Estimates, from a fitted model

For each compound: ML-estimated band gap [electron volts]; ML-estimated dielectric constant
Ir0.26Sn0.74O2 is 1.94, 13
KMgVO4 is 3.56, 7.2
RbBi3Te5 is 0.17, 80
Pb4Rh3S8Cl is 0.92, 31
Cu2Cd0.04Hg0.96SnSe4 is 0.58, 16
SbCaO(PO4) is 4.23, 10
Cs2AgBiI4.1Br1.9 is 2.01, 13
FeSBr is 1.67, 8